Values estimated by a neural network for materials that may not exist (not calculations)

## amorphous Fe41P25Co25Si9
ML-r2SCAN meta-GGA results
remark: a learned potential made the glass; the modulus is about 15% above a fully relaxed glass's
Young's modulus: 167 GPa